Estimates, from a fitted model

Columns: ML-estimated band-gap energy [eV]; ML-estimated thermal conductivity [W/(m K)]; ML-estimated bulk modulus B [GPa]; ML-estimated enthalpy of formation [eV/atom]
HgIF 2.68, 0.63, 26.6, -0.97
Sr<sub>2</sub>EuSbO<sub>6</sub> 3.19, 3.08, 134, -2.94
I<sub>1.95</sub>Cl<sub>0.05</sub> 1.25, 0.64, 8.2, -0.03
KCu<sub>4</sub>AsSe<sub>4</sub> 1.59, 0.62, 33.8, -0.37
ScAlCu2S4 2.44, 1.89, 80, -1.23
BaSn<sub>2</sub>S<sub>0.9</sub>Se<sub>2.1</sub> 1.38, 0.58, 33.8, -1.11
LiTa<sub>3</sub>S<sub>2</sub>O<sub>12</sub> 4.12, 2.39, 67, -2.38
Li<sub>0.7</sub>Na<sub>0.3</sub>ZnAs 1.29, 2.85, 50, -0.57
K<sub>2</sub>Ce(VO<sub>4</sub>)<sub>2</sub> 2.16, 1.92, 47.1, -2.78
CsTa0.85Ru0.15Se2O8 2.77, 1.71, 27.2, -1.65
KNd(MoO<sub>3</sub>)<sub>2</sub> 0.84, 13.7, 163, -2.51
Ag3Ta3(FeS6)2 0.94, 1.11, 61, -0.75
rhombohedral Al<sub>1.2</sub>Gd<sub>0.8</sub>Te<sub>3</sub> (R-3m) 1.22, 0.99, 34.1, -1.01
Cs2AgBiCl5.88F0.12 2.75, 0.387, 27.4, -1.53
Ga<sub>0.92</sub>In<sub>0.08</sub>Se 1.99, 7.4, 34.1, -0.81
NaSnCl<sub>0.07</sub>Br<sub>2.93</sub> 2.83, 0.399, 14.1, -1.21
Cs<sub>3</sub>Nb<sub>9</sub>Te<sub>3.2</sub>Ir<sub>0.8</sub>O<sub>32</sub> 2.90, 1.34, 83, -2.36
RbHo<sub>2</sub>CuSe<sub>4</sub> 1.66, 1.28, 49.4, -1.70
Sr<sub>0.2</sub>Mg<sub>0.8</sub>Fe<sub>2</sub>P<sub>2</sub> 0.42, 5.2, 90, -0.67
La<sub>2</sub>Ni<sub>2</sub>Te<sub>2</sub>O<sub>3</sub> 0.68, 2.95, 72, -2.09
RbNa<sub>5</sub>Cd<sub>8</sub>O<sub>11</sub> 2.52, 2.23, 74, -1.40
EuRb2KF6 4.74, 1.69, 33.8, -3.44
Ge0.5Si0.5O2 6.80, 8.1, 45.4, -2.56
orthorhombic Al<sub>4</sub>O<sub>3</sub> (Pnnm) 2.44, 6.2, 131, -2.40